Ca3GaAs3 (Cmce) was studied in ML-r2SCAN+rVV10, where its zero-point energy correction equals 29 meV atom⁻¹.